Estimates, from a fitted model

Each compound, then its ML-estimated thermal conductivity [W/(m K)]
SrAg2SnSe4, 0.49
Gd₃Nb₀.₄₆Ta₀.₅₄O₇ (Fm3̄m, No. 225), 1.0
Sb₅S₈, 1.3
BeAgP, 4.1
CrAgTe2, 0.64
Ba₇W₆O₂₅, 2.9
GdCoSb₃, 6.1
LiGa₂AgO₄, 4.5
Fe₄GdSb₁₂, 1.7
Cu2B2S5, 3.6
HfS1.8Te0.2, 3.5
Rb3Bi2I6Cl3, 0.24
Cs₂SnCl₄, 0.50
CuBiSeCl₂, 0.8
Li₄CoPPb₂O₉, 1.7
Al₂Pb₅Cl₂₀, 0.47